ML estimates for possibly hypothetical materials (not calculations).

Calculations on trigonal La3CO2 (P-3m1, trigonal) with ML-DFT (r2SCAN) yield a reflectance (650 nm) of 25.0 %.